Properties predicted by machine learning for materials that may not exist

We ran ML-DFT-r2SCAN on Al₄₅AuCu₂La₁₅Ni₁₂ in I4mm and found that its plasma energy is 2.71 eV.
When La on Ga's site in CdGa4As4Se in R3m (in the growth that favours it most) is calculated with ML-r²SCAN with HSE06 band edges (remark: further charges may be stable), the energy of defect formation with the Fermi level at the gap centre is 2.30 eV.
We ran ML-r²SCAN+rVV10 with HSE06 band edges on the I4/mcm CoSn₂(100)/P2₁/c As₂Se₃(010) interface, fit 2 (remark: this method failed a lab check) and found that its ΦBn is 0.91 eV.
We ran ML-r²SCAN+rVV10 on glassy (SiO₂)₀.₅₇₅(Lu₂O₃)₀.₂₂₂(K₂O)₀.₀₈₅(ZnO)₀.₁₁₈ (remark: a learned potential made the glass) and found that its E_form is -3.12 eV atom⁻¹.
When a V(Cu)⁰ center in Au₃CuMn₄ in Pmm2 (Cu-rich) is calculated with ML-DFT (LDA), the energy of formation is 0.99 eV.
When NaNb0.25Sb0.75O3/CaZrO3 on SrTiO3(001) is calculated with an ML model of a dielectric-dependent hybrid+SOC (remark: this method failed a lab check), the valence band discontinuity ΔEv (positive if higher in NaNb₀.₂₅Sb₀.₇₅O₃) is -0.31 eV.
We ran ML-DFT-r2SCAN on Ir₆MnW in P4/mmm and found that its bulk modulus K is 327 GPa.
When Ni₂PtSc₃ in P3̄m1 is calculated with ML-DFT-r2SCAN, the bulk resistivity at room temperature is 14.6 μΩ·cm.
We ran ML-r²SCAN+rVV10 on the (10-1) surface of Bi2TeSe5 in P21/m (from the bulk band edges) and found that its IP is 5.31 eV.
When AgBa₂InO₄ in P4/mmm is calculated with ML-DFT-r2SCAN (remark: without LO-TO splitting), the ω_max(Γ) is 661 cm^-1.
When the (100) surface of Na4MgBi2WO9 in Fd-3m is calculated with ML-DFT-r2SCAN, the IP is 4.68 eV.
We ran ML-DFT-r2SCAN on CuF₆Sr₂ in Cmce (temperature: 300 K) and found that its lattice thermal conductivity without isotope scattering is 2.63 W/(m·K).
We ran ML-DFT-r2SCAN on the NiPb–a-HfO₂ interface, with 2 O/nm² at the interface (remark: a learned potential made the glass) and found that its work per unit area to separate the interface without relaxation is 1.02 J m⁻².
When glassy Ga₅Sb₂₂Te₇₃ (at.%) is calculated with ML-r²SCAN+D3 (remark: a learned potential made the glass), the E_form is 0.00 eV atom⁻¹.
When ML MoSe₂ contacted by AuIn₂(111) is calculated with ML-r²SCAN+rVV10, the energy per unit area to separate the interface into unrelaxed slabs is 0.44 J m⁻².
When GeSbTe₃ in P3̄1m is calculated with ML-r²SCANh, the E_form is -0.13 eV atom⁻¹.
When KGdCoO3 in Cmcm is calculated with ML-DFT-r2SCAN (remark: without LO-TO splitting), the ω_max(Γ) is 641 cm^-1.
We ran ML-r²SCAN+rVV10 on glassy Al₀.₄₄Hf₀.₂₉Si₀.₂₇O₀.₉₈N₀.₅₃ (remark: a learned potential made the glass) and found that its E_form is -2.56 eV atom⁻¹.
We ran ML-DFT-r2SCAN on Cu₃Ge₄NiU₂ in P4̄m2 and found that its plasma energy is 2.51 eV.
When Zn on S's site in CdZn26S27 in F-43m is calculated with ML-DFT-HSE06 (remark: further charges may be stable), the (1+/0) level relative to the valence band maximum is 2.02 eV.
We ran ML-DFT-r2SCAN on Rh2Si on 6H-SiC(0001) and found that its specific interface energy γi is 1.39 J m⁻².
We ran ML-DFT-r2SCAN on Sc₂Te₃V in C2/m and found that its bulk resistivity at room temperature is 101 μΩ·cm.
We ran ML-r²SCAN with HSE06 band edges on a F(Se) center in GeIrSe in P2₁ (remark: further charges may be stable) and found that its (1+/0) level relative to the valence band maximum is 0.55 eV.
When Fd3̄m Si(100) covered by R3̄m SmSI(0001) is calculated with ML-r²SCAN+rVV10 with HSE06 band edges (remark: 4f levels left out), the valence band discontinuity ΔEv (positive if higher in SmSI) is -1.69 eV.
When R3̄m Pt₂Te₃(0001) grown on Ia3̄ Lu₂O₃(110) is calculated with ML-r²SCAN+rVV10 (remark: this method failed a lab check), the work of interfacial separation is 0.49 J m⁻².
We ran ML-r²SCAN+rVV10 with HSE06 band edges on ML MoTe₂ contacted by Mo(111) (remark: this method failed a lab check) and found that its ΦBn is 0.63 eV.
When Ba on Ga's site in BaGa2O4 in Pna21 is calculated with ML-r²SCAN with HSE06 band edges (remark: further charges may be stable), the acceptor ionization energy (0/1-) is 1.90 eV.
When Fm3̄m ZrO₂(111) grown on Fm3̄m LaSb(100) is calculated with ML-r²SCAN+rVV10 (remark: this method failed a lab check), the work of interfacial separation is 0.79 J m⁻².
We ran ML-r²SCAN+U on MnNi₂O₆Pd in P1 and found that its electron effective mass m* is 1.89 m0.
We ran ML-r²SCAN with HSE06's shift on glassy (Ta₂O₅)₀.₅₂(Al₂O₃)₀.₁₀₆(HfO₂)₀.₁₉₅(ZrO₂)₀.₁₇₉ (remark: a learned potential made the glass; this method failed a lab check) and found that its estimated Tauc optical gap is 4.78 eV.
We ran ML-r²SCAN+rVV10 with HSE06 band edges on W(110) in contact with LiTaO₃(101̄0) and found that its ΦBn is 1.03 eV.
We ran ML-r²SCAN+rVV10 on glassy (In₂O₃)₀.₃₅₁(SnO₂)₀.₅₂₇(WO₃)₀.₁₂₂ (remark: a learned potential made the glass) and found that its density ρ is 6.81 g/cc.